Machine-learning estimates, not calculations

4H-carborundum, Ti on the Si site neighboring vanadium on the Si site by ML-estimated HSE (remark: shallow levels aren't counted) → charge-state transition level (+/0) referenced to the VBM 1.06 eV
monoclinic hafnium(IV) oxide, Li on the Hf site neighboring W on the Hf site by ML-estimated HSE (remark: shallow levels aren't counted) → charge-state transition level (2+/+) referenced to the VBM 0.7 eV
sapphire (aluminum(III) oxide), Al-site vacancy neighboring Li in an interstitial position by estimated HSE (remark: shallow levels aren't counted) → charge-state transition level (+/0) referenced to the VBM 0.94 eV
indium gallium zinc oxide (P2/m), Ga-on-O antisite defect neighboring an O-site vacancy, ordered arrangement of the alloy atoms by estimated HSE (remark: shallow levels aren't counted) → charge-state transition level (2+/+) referenced to the VBM 1.77 eV
diamond cubic elemental silicon, Cu in an interstitial position neighboring Na in an interstitial position by ML-estimated HSE (remark: shallow levels aren't counted) → charge-state transition level (+/0) referenced to the VBM 0.95 eV
wurtzite aluminium nitride, Ga on the Al site neighboring Ta on the Al site by ML-HSE (remark: shallow levels aren't counted) → acceptor ionization energy (0/-) 5.37 eV
cubic yttrium sesquioxide, Li in an interstitial position neighboring N in an interstitial position by estimated HSE (remark: shallow levels aren't counted) → acceptor ionization energy (0/-) 3.72 eV
zinc-blende SiGe, Bi on the Ge site neighboring C in an interstitial position, ordered arrangement of the alloy atoms by ML-estimated HSE (remark: shallow levels aren't counted) → charge-state transition level (+/0) referenced to the VBM 0.55 eV
β-Ga2O3 (C2/m), Te on O's site next to a vacancy of Ga by ML-estimated HSE (remark: shallow levels aren't counted) → charge-state transition level (5+/3+) referenced to the VBM 1.08 eV
hafnium zirconate (Pc), W on the Zr site neighboring a Zr-site vacancy, ordered arrangement of the alloy atoms by surrogate HSE (remark: shallow levels aren't counted) → charge-state transition level (4-/5-) referenced to the VBM 5.31 eV
zinc-blende indium monophosphide (F-43m), F on the P site neighboring W on the In site by estimated HSE (remark: shallow levels aren't counted) → charge-state transition level (3+/2+) referenced to the VBM 0.47 eV
diamond (carbon), substitutional vanadium dopant neighboring interstitial C by surrogate HSE (remark: shallow levels aren't counted) → charge-state transition level (+/0) referenced to the VBM 1.51 eV
bixbyite diindium trioxide, Ca on the In site neighboring Ga on the In site by estimated HSE (remark: shallow levels aren't counted) → charge-state transition level (+/0) referenced to the VBM 0.42 eV
hexagonal gallium mononitride, Zn on the Ga site neighboring O in an interstitial position by estimated HSE (remark: shallow levels aren't counted) → acceptor ionization energy (0/-) 1.26 eV
monoclinic zirconium(IV) oxide, Zr-site vacancy neighboring vanadium in an interstitial position by ML-predicted HSE (remark: shallow levels aren't counted) → charge-state transition level (2-/3-) referenced to the VBM 4.35 eV
magnesium monoxide (Fm-3m), B on the Mg site neighboring Ge on the Mg site by surrogate HSE (remark: shallow levels aren't counted) → charge-state transition level (+/-) referenced to the VBM 5.42 eV